Surrogate-model predictions

With ML-predicted r2SCAN+rVV10, we obtain for tetragonal Mo5Si3(110) on top of cubic Pt(111) a separation work of 5.09 J m-2. With ML-predicted r2SCAN+rVV10, we obtain for hexagonal Nb3Te4(10-10) on top of cubic Co(111) a separation work of 1.86 J m-2. With ML-predicted r2SCAN+rVV10, we obtain for cubic PdCu3(100) on top of cubic Pb(100) a separation work of 2.25 J m-2. Calculations on cubic Nb3Sn(100) on top of cubic Ag(111) with ML-predicted r2SCAN+rVV10 yield a separation work of 2.3 J m-2. With ML-predicted r2SCAN+rVV10, we obtain for Au(001) on B-ended ScB2(0001) (aluminium diboride structure) (remark: this method has passed no lab check, and failed one on pairs that react) an ideal work of separation (W_sep) of 3.07 J m-2. With ML-predicted r2SCAN+rVV10, we obtain for I-42d AgAlTe2(101) on P-421m BaSe3(100) a separation work of 0.35 J m-2. Calculations on cubic LaRh2(111) on top of rhombohedral Ba3Nb2O8(0001) with ML-predicted r2SCAN+rVV10 (remark: this method failed a lab check: work of separation) yield a separation work of 1.11 J m-2. Calculations on cubic YPo(100) on top of trigonal Tm2O2S(01-11) with ML-predicted r2SCAN+rVV10 (remark: this method failed a lab check: work of separation) yield a separation work of 1.34 J m-2. Calculations on a Cu(111) coating on CaTiO3(100) with ML-predicted r2SCAN+rVV10 (remark: this method failed a lab check: a work of adhesion's change between two substrates) yield an ideal work of separation (W_sep) of 0.89 J m-2. Calculations on orthorhombic Ni2Si(100) on top of cubic C(110) with ML-predicted r2SCAN+rVV10 (remark: this method failed a lab check: work of separation) yield a separation work of 4.21 J m-2. With ML-predicted r2SCAN+rVV10, we obtain for orthorhombic HfSi2(001) on top of monoclinic Hf2Te(001) a separation work of 1.94 J m-2. With ML-predicted r2SCAN+rVV10, we obtain for cubic SrHg(110) on top of orthorhombic CaZrO3(100) (remark: this method failed a lab check: work of separation) a separation work of 1.22 J m-2. With ML-predicted r2SCAN+rVV10, we obtain for hexagonal LaCu2(0001) on top of rhombohedral Ti5Al2C3(0001) a separation work of 3.81 J m-2. Calculations on Fm-3m LaMg3(110) on Immm V3B4(001) with ML-predicted r2SCAN+rVV10 yield a separation work of 2.88 J m-2. With ML-predicted r2SCAN+rVV10, we obtain for cubic LaSe(100) on top of cubic NdTe(100) a separation work of 1.3 J m-2. Calculations on cubic LaB6(111) on top of tetragonal Sr2Nb5O9(001) with ML-predicted r2SCAN+rVV10 yield a separation work of 1.02 J m-2. Calculations on tetragonal Nb4N5(100) on top of tetragonal CuInTe2(001) with ML-predicted r2SCAN+rVV10 (remark: this method failed a lab check: work of separation) yield a separation work of 1.48 J m-2. With ML-predicted r2SCAN+rVV10, we obtain for orthorhombic PtSi(011) on top of hexagonal AuSn(10-11) a separation work of 1.75 J m-2. Calculations on Cmcm Fe3Al2Si4(001) on Pnma MoGe2(001) with ML-predicted r2SCAN+rVV10 yield a separation work of 3.96 J m-2. Calculations on R-3m Sr2NI(10-14) on R-3m RbLuSe2(10-14) with ML-predicted r2SCAN+rVV10 yield a separation work of 1.05 J m-2. With ML-predicted r2SCAN+rVV10, we obtain for cubic LiZn(100) on top of hexagonal Be(0001) a separation work of 2.01 J m-2. With ML-predicted r2SCAN+rVV10, we obtain for cubic Rh(111) on top of cubic ThRh3(111) a separation work of 4.12 J m-2. With ML-predicted r2SCAN+rVV10, we obtain for hexagonal Pd2Ge(10-10) on top of tetragonal Sn(100) a separation work of 2.05 J m-2. Calculations on tetragonal MnIr(110) on top of orthorhombic W2C(101) with ML-predicted r2SCAN+rVV10 yield a separation work of 4.49 J m-2.